Estimated by a model fitted to DFT

1. zinc-blende GaAs (space group F-43m), complex of substitutional Cu on the Ga sublattice and interstitial F: estimated HSE06 (remark: shallow levels aren't counted) E(-2/-3) − E_VBM 1.02 eV
2. zinc-blende CdTe (space group F-43m), vacancy of Te next to interstitial Co: estimated HSE06 (remark: shallow levels aren't counted) (+3/+1) level measured from the valence band maximum 0.6 eV
3. m-HfO2, La atom occupying a Hf site paired with an O atom at an interstitial site: ML-predicted HSE06 (remark: shallow levels aren't counted) transition level for -1/-3 relative to the VBM 2.69 eV
4. β-Ga2O3, Ti at a site normally held by Ga as a nearest neighbour of an extra Ga atom between lattice sites: ML-predicted HSE06 (remark: shallow levels aren't counted) +3/+1 thermodynamic level (from VBM) 3.63 eV
5. wurtzite GaN (space group P63mc), Fe on Ga's site next to Ta on Ga's site: ML-HSE06 (remark: shallow levels aren't counted) +2/+1 level relative to the VBM 1.73 eV
6. α-quartz GeO2 (space group P3121), Ca on Ge's site next to interstitial Cr: ML-predicted HSE06 (remark: shallow levels aren't counted) thermodynamic +1/0 level above the valence band 1.78 eV
7. bixbyite Y2O3, Ga_Y substitution beside Al replacing an Y atom: ML-HSE06 (remark: shallow levels aren't counted) thermodynamic charge transition level (+1/0) from the valence band 1.04 eV
8. baddeleyite (ZrO2), Si at an O site next to Ti in place of one Zr atom: ML-estimated HSE06 (remark: shallow levels aren't counted) position of the +2/0 level above the VBM 3.11 eV